Properties predicted by machine learning for real and hypothetical materials (not calculations)

ML-r²SCAN predicts that SrNbPtAl₂ [P4/nmm] has a hydrostatic bulk modulus of 87 GPa.
ML-r²SCAN gives La₂Nb₂SiO₁₀ [P4₂/n] a hydrostatic bulk modulus of 128 GPa.
ML-r²SCAN gives Zr3Sc9Nb3FeAs14 [P-4m2] a hydrostatic bulk modulus of 111 GPa.
ML-r²SCAN gives CrCo2Ni2P3 [I-42m] a hydrostatic bulk modulus of 190 GPa.
ML-r²SCAN gives Sn₃Al₁₃ [Amm2] a hydrostatic bulk modulus of 73 GPa.
ML-r²SCAN gives Mo₂PdCo [Cmce] a hydrostatic bulk modulus of 228 GPa.
ML-r2SCAN+rVV10 predicts that CrBi₆Te₃S₆ [F4̄3m] has a hydrostatic bulk modulus of 38 GPa.
ML-r²SCAN predicts that Ir₂Rh₄Ge₃Si [P4̄m2] has a hydrostatic bulk modulus of 228 GPa.